Estimated by a model fitted to DFT

[surrogate HSE06] monoclinic ZrO2 (space group No. 14), copper replacing zirconium complexed with hafnium replacing zirconium: E_bind (positive if bound) for Fermi level at the host's own trapped hole's level = 0 eV
[ML-HSE06] 4H-SiC, interstitial iron atom complexed with an interstitial oxygen atom (remark: shallow levels aren't counted): transition level ε(2+/+) measured from the VBM = 0.55 eV
[ML-estimated HSE06] baddeleyite-type HfO2, tin replacing hafnium complexed with an interstitial hydrogen atom: E_bind (positive if bound) for Sn(Hf)⁰ + H(i)⁺ -> (Sn(Hf)–H(i))⁺ = 0.1 eV
[ML-estimated HSE06] cubic Y2O3, germanium replacing yttrium complexed with strontium replacing yttrium (remark: shallow levels aren't counted): transition level ε(3-/4-) measured from the VBM = 5.63 eV
[estimated r2SCAN] rutile TiO2 (space group No. 136), Mo(i) diffusion, charge state +3: migration barrier = 1.79 eV
[surrogate HSE06] wurtzite AlN, iron replacing aluminum complexed with an interstitial beryllium atom: E_bind (positive if bound) for neutral defects = 1.38 eV
[estimated HSE06] zinc-blende Si0.5Ge0.5, aluminum replacing germanium complexed with an interstitial hydrogen atom, chemically ordered alloy: E_bind (positive if bound) for Al(Ge)⁻ + H(i)⁺ -> (Al(Ge)–H(i))⁰ = 0.79 eV
[ML-estimated HSE06] zincite (ZnO), iron replacing zinc complexed with phosphorus replacing zinc (remark: shallow levels aren't counted): transition level ε(4+/3+) measured from the VBM = 0.42 eV
[estimated HSE06] zinc-blende InP (space group No. 216), carbon replacing phosphorus complexed with chlorine replacing phosphorus: E_bind (positive if bound) for C(P)⁻ + Cl(P)²⁺ -> (C(P)–Cl(P))⁺ = 0.6 eV
[estimated r2SCAN] θ-Al2O3 (space group No. 12), Cr(i) diffusion, charge state +1: migration barrier = 0.41 eV
[ML-predicted HSE06] 2H-MoS2 (space group P63/mmc), Be on Mo's site next to interstitial Ni: E_bind (positive if bound) for neutral defects = 1.89 eV
[estimated HSE06] α-quartz SiO2, zirconium replacing silicon complexed with an interstitial beryllium atom: E_bind (positive if bound) for neutral defects = 0.65 eV